Learned estimates of DFT results for possibly hypothetical materials (not first-principles results):

## Ba₂Cu₂S₃ in C2/m
ML-HSE results
predicted VBM–CBM gap: 1.63 eV

## glassy silicon magnesium titanium oxynitride (Si₀.₄₈Mg₀.₄₅Ti₀.₀₇O₀.₉₇₉N₀.₃₈₁)
an ML model of a learned potential results
density: 2.82 g/cc

## BaCuAl₂ in R-3m
ML-r²SCAN results
plasma energy: 4.31 eV

## ScTa2 in Fd-3m
ML-r²SCAN, quasi-harmonic to first order results
mean linear thermal expansion coefficient at 300 K from r2SCAN: 6.6 ×10⁻⁶ K⁻¹

## CuZr electrode on ZrO₂
ML-r²SCAN results
remark: a learned potential made the glass; this method failed a lab check
eWF: 3.72 eV

## Zr₂TiIr₉ in P4/mmm
ML-r²SCAN results
shear elastic modulus: 172 GPa

## amorphous C85H15 at 2.259 g/cm³
ML-r²SCAN+rVV10 results
remark: a learned potential made the glass
tensile modulus: 275 GPa

## BaAgCl₆ in P-1
ML-r²SCAN and HSE06 results
static relative permittivity: 9.6

## Rh, dilute S solute
ML-r²SCAN results
enthalpy of solution from the pure element: 1.07 eV

## (NO₂)₈Au(NbF₆)₇F₆ in Cmmm
ML-HSE06+D3 results
predicted VBM–CBM gap: 4.15 eV

## Ba₈Bi₃SbSe₂ in C2/m
ML-HSE results
predicted VBM–CBM gap: 1.08 eV

## Rb2BiAuCl6 in Fm-3m, (110) surface
ML-r²SCAN results
surface formation energy: 0.11 J/m²

## Mn2AlTaO6 in R3, at 300 K
ML-r²SCAN+U results
phonon thermal conductivity of the isotopically pure crystal: 5.6 W/mK

## amorphous Sn76Ge21Zn3 oxide
ML-r²SCAN+rVV10 results
remark: a learned potential made the glass
density: 6.11 g/cc

## interface of Zn₀.₇₅Cd₀.₂₅O with Ga₀.₈₇₅In₀.₁₂₅N, coherently strained to (0001)-oriented GaN
ML-HSE06 + SOC results
remark: this method failed a lab check
valence band step from In₀.₁₂₅Ga₀.₈₇₅N to Cd₀.₂₅Zn₀.₇₅O: 0.08 eV

## a-Co₀.₅₂Fe₀.₃₇B₀.₁₁
ML-r²SCAN results
remark: a learned potential made the glass; the modulus is about 15% above a fully relaxed glass's
tensile modulus: 163 GPa